Formula; Functional; Remark; CBO (second layer relative to the first layer) [eV]
PbSnO3/KNbO3 on NaNbO3(001); an ML model of a dielectric-dependent hybrid with spin–orbit coupling; this method failed a lab check; -0.8
Pb0.5Ca0.5HfO3/SrTi0.25Sn0.75O3 heterostructure (substrate: LaScO3(001)); an ML model of a dielectric-dependent hybrid with spin–orbit coupling; this method failed a lab check; -0.8
β-Ga2O3/β-Ga0.5Al1.5O3 heterostructure (substrate: β-Al1.25Ga0.75O3(−201)); an ML model of a dielectric-dependent hybrid with spin–orbit coupling; this method failed a lab check; 1.3
LaY0.25Al0.75O3/calcium hafnate heterostructure (substrate: SrTiO3(001)); an ML model of a dielectric-dependent hybrid with spin–orbit coupling; this method failed a lab check; 0.0
Sr0.5Ca0.5Zr0.25Ge0.75O3/PbSn0.25Ti0.75O3 on Sr0.5Ca0.5SnO3(001); an ML model of a dielectric-dependent hybrid with spin–orbit coupling; this method failed a lab check; -1.0
lead titanate/strontium germanate heterostructure (substrate: Ba0.5Pb0.5GeO3(001)); an ML model of a dielectric-dependent hybrid with spin–orbit coupling; this method failed a lab check; -1.3
lanthanum scandate/PbHf0.5Zr0.5O3 heterostructure (substrate: BaHf0.25Ge0.75O3(001)); an ML model of a dielectric-dependent hybrid with spin–orbit coupling; this method failed a lab check; -2.2
β-In0.5Al0.5GaO3/β-In0.5Al1.5O3 heterostructure (substrate: β-Al0.5Ga1.5O3(−201)); an ML model of a dielectric-dependent hybrid with spin–orbit coupling; this method failed a lab check; 0.9
β-Al1.25In0.5Ga0.25O3/β-AlIn0.5Ga0.5O3 on β-Ga2O3(001); an ML model of a dielectric-dependent hybrid with spin–orbit coupling; this method failed a lab check; -0.3
β-Ga1.5In0.5O3/β-Ga2O3 heterostructure (substrate: β-Ga2O3(−201)); an ML model of a dielectric-dependent hybrid with spin–orbit coupling; this method failed a lab check; 0.2
K0.5Ag0.5NbO3/KTaO3 on LaScO3(001); an ML model of a dielectric-dependent hybrid with spin–orbit coupling; this method failed a lab check; 0.6
PbTi0.5Sn0.5O3/LaIn0.5Al0.5O3 heterostructure (substrate: PbSnO3(001)); an ML model of a dielectric-dependent hybrid with spin–orbit coupling; this method failed a lab check; 2.0